# Surrogate-model predictions (not first-principles results)

With ML-r2SCAN+rVV10, we obtain for C10H14Cu2N4O8 [P-1] a predicted bandgap energy of 1.7 eV.
With ML-DFT-r2SCAN, we obtain for Zr4SnSb7 [Pm] a predicted bandgap energy of 0.0 eV.